Properties predicted by machine learning for real and hypothetical materials.

Q: What does ML-r²SCAN give for amorphous Sr₂₁Al₁₅.₅Si₆.₄O₅₇.₁ (remark: a learned potential made the glass)?
A: The estimated Eg (with band tails) is 3.83 eV.

Task: estimate the ML-r²SCAN result for ScPdZn4 in F-43m.
Answer: E_form -0.47 eV per atom

Task: estimate the ML-r²SCAN+U result for NaPrTiO4 in P4/nmm.
Answer: orientation-averaged linear expansion coefficient α(300 K) 12.1 ×10⁻⁶ K⁻¹

Task: estimate the ML-r²SCAN+rVV10 result for cubic TiN(100) deposited on monoclinic YTaO₄(010) (remark: this method failed a lab check).
Answer: work of separation (WoS) 0.85 J/m²

Task: estimate the ML-HSE result for the (01-2) surface of Sr3(BO3)As in P-1 (from the bulk band edges).
Answer: IP 3.45 eV

Q: What does ML-r²SCAN+rVV10 give for YHgInS₄ in #74 (temperature: 300)?
A: The Tr(κL)/3 of the isotopically pure material at 300 K (BTE, r2SCAN functional) is 1.31 W/(m K).

Q: What does ML-r²SCAN give for NaZn(BH₄)₃ in #146?
A: The ε_inf is 2.29.

Q: What does ML-r²SCAN give for a neutral vacant vanadium site (Va(V)) in V₅Pd₄Pt in #123 (V-rich)?
A: The formation energy is 2.00 eV.

Task: estimate the ML-r²SCAN result for amorphous Mg₂₃Hf₁₈O₅₉ (remark: a learned potential made the glass).
Answer: static dielectric constant 15.1

Task: estimate the ML-r²SCAN result for Sr₂PbGeS₄ in #2.
Answer: ε∞ (r2SCAN) 6.51

Task: estimate the ML-r²SCAN+U+rVV10 result for KMoH₂Cl₈ in #2.
Answer: effective mass of electrons 4.3 m₀

Task: estimate the ML-r²SCAN with HSE06's shift result for amorphous B₁₄.₃Si₁₁.₈Hf₇.₅Ti₂.₁O₆₄.₃ (remark: a learned potential made the glass; this method failed a lab check).
Answer: estimated optical band gap (Tauc) 4.88 eV

Q: What does ML-r²SCAN+rVV10 give for amorphous Al₁₉.₅B₉.₅Si₉.₂O₆₁.₈ (remark: a learned potential made the glass)?
A: The elastic modulus (E) is 86 GPa.

Q: What does ML-HSE give for amorphous GaGeAsSeS (atomic ratio Ga:Ge:As:Se:S = 16:48:8:16:12) (remark: a learned potential made the glass)?
A: The estimated energy gap excluding band tails is 1.73 eV.

Task: estimate the ML-HSE result for a (101̄)-oriented surface of SrHfGeO₅ in #15 (from the bulk band edges).
Answer: IP 8.04 eV

Q: What does ML-r²SCAN+rVV10 with HSE06 band edges give for the interface between NiAl(110) and fluorite-structured CdF₂(111)?
A: The n-SBH is 0.18 eV.